Neural-network predictions for materials that may not exist

When neutral Vac_Hf in tetragonal Fe2 Hf1 Pd1 (No. 123) (at the Hf-rich extreme) is calculated with ML-GGA-PBEsol, the formation energy is 2.86 eV.

When MoAl5 on diamond(001) is calculated with ML-r²SCAN with HSE06 band edges (remark: this method failed a lab check), the electron barrier is 4.46 eV.